Q: What does ML-r2SCAN on a learned potential's paths give for U migration by the vacancy mechanism in Sr2FeUO6 (P21/c) (charge: 1, path: the easiest)?
A: The migration barrier is 2.92 eV.

Task: estimate the ML-r2SCAN with hybrid band edges result for a 4H-SiC channel with a Cd0.7Si0.3O1.3 dielectric (remark: a learned potential made the glass; this method failed a lab check).
Answer: electron barrier -1.61 eV

Q: What does ML-r2SCAN+rVV10 with HSE06 band edges give for titanium silicon carbide (0001) deposited on CaMg2As2(0001) (remark: this method failed a lab check)?
A: The electron barrier is 0.20 eV.

Q: What does ML-DFT (r2SCAN) give for B34.4Y5.6O60 glass (remark: a learned potential made the glass)?
A: The static dielectric constant is 5.76.

Q: What does ML-DFT (r2SCAN) give for non-crystalline FeMoB (atomic ratio Fe:Mo:B = 50:18:32) (remark: a learned potential made the glass)?
A: The density is 7.70 g/cm³.

Q: What does ML-DFT (r2SCAN) give for the (0001) surface of Hf10C6Ge5 (P63/mmc)?
A: The work function is 5.23 eV.

Q: What does ML-DFT (r2SCAN) give for AgRhO4F2 (Imma)?
A: The predicted band gap is 0.00 eV.

Q: What does ML-r2SCAN+rVV10 give for the titanium carbide (100)/ML tin monoxide contact?
A: The unrelaxed work of separation is 0.77 J/m².

Q: What does ML-DFT (r2SCAN) give for Pd3Ge (Pm-3m)?
A: The mean linear thermal expansion at 300 K is 15.2 ppm/K.

Q: What does ML-hybrid DFT (HSE06) give for RuCu3Zn4 (P4/mmm)?
A: The predicted band gap is 0.00 eV.

Q: What does ML-HSE06 with spin–orbit coupling give for the ZnxCd1−xTe (x = 0.25)/indium antimonide heterojunction, coherently strained to (001)-oriented InP0.625Sb0.375 (remark: this method failed a lab check)?
A: The electron barrier from the first layer into the second is -0.40 eV.

Task: estimate the ML-DFT (r2SCAN) result for Ti7TcO16 (P21/m).
Answer: bulk modulus 196 GPa

Task: estimate the ML-DFT (r2SCAN) result for Na2BaMg(PO4)2 (P-3).
Answer: predicted band gap 6.12 eV

Task: estimate the ML-hybrid DFT (HSE06) result for BaTeO4 (barium tellurate) (P-1).
Answer: electronic permittivity 3.13

Q: What does ML-r2SCAN+U give for RbBa12BiAs4O5 (P1)?
A: The electron effective mass is 0.73 electron masses.

Task: estimate the ML-DFT (PBEsol) result for the (110) W3Se2 surface (Pmn21).
Answer: work function 4.36 eV

Task: estimate the ML-r2SCAN+rVV10 result for Fm-3m TbTe(100) on R-3c NaNO3(11-20) (remark: this method failed a lab check).
Answer: work of separation 2.01 J/m²

Task: estimate the ML-DFT (r2SCAN) result for Zr17.9Si12.6Ti7.6O32.8N29.1 glass (remark: a learned potential made the glass).
Answer: static dielectric constant 21.1

Task: estimate the ML-r2SCAN+rVV10 with HSE06 band edges result for TiIr3(100) deposited on magnesium boron nitride (10-12) (remark: this method failed a lab check).
Answer: electron barrier 0.78 eV

Task: estimate the ML-r2SCAN+rVV10 result for KCsSe (P21/m).
Answer: electron effective mass 0.32 electron masses

Q: What does ML-hybrid DFT (HSE06) give for Cr4S3Br (Pmn21)?
A: The predicted band gap is 1.06 eV.

Task: estimate the ML model of a dielectric-dependent hybrid with spin–orbit coupling result for the lead metastannate/CaZrxTi1−xO3 (x = 0.5) heterojunction, coherently strained to (001)-oriented SrZrO3 (remark: this method failed a lab check).
Answer: electron barrier from the first layer into the second 0.76 eV

Task: estimate the ML-DFT (r2SCAN) result for LuZn2 (P31).
Answer: bulk modulus 82 GPa

Q: What does ML-r2SCAN with HSE06's shift give for amorphous Si57Zr24Hf19 oxide (remark: a learned potential made the glass; this method failed a lab check)?
A: The predicted Tauc gap is 5.76 eV.

Task: estimate the ML-DFT (r2SCAN) result for Na2TiSe3O12 (C2/m).
Answer: hole mass 4.4 m_e

Q: What does ML-r2SCAN+rVV10 give for TiN(001) on AlF3(10−10) (rhombohedral trifluoride structure) (remark: this method failed a lab check)?
A: The work of separation is 0.50 J/m².

Task: estimate the ML-DFT (r2SCAN) result for Sc13CdGe3C2S7 (P-1).
Answer: plasma frequency 2.49 eV

Task: estimate the ML-r2SCAN with HSE06 band edges result for IrTe2 on Si(001), with segregated Se (remark: this method failed a lab check).
Answer: electron barrier 0.45 eV

Task: estimate the ML-DFT (r2SCAN) result for a neutral C vacancy in Ti6Al2Ge4C3 (C2/c) (C-rich).
Answer: formation energy 2.13 eV

Task: estimate the ML-DFT (r2SCAN) result for Sr3Mg2Au3In (Amm2).
Answer: formation energy -0.67 eV per atom

Q: What does ML-DFT (r2SCAN) give for the (21-1) surface of In7LaO12 (C2/c)?
A: The ionization energy is 6.20 eV.

Q: What does ML-DFT (r2SCAN) give for a dilute O solute in In (indium metal) (I41/amd)?
A: The heat of solution from its element is -1.16 eV.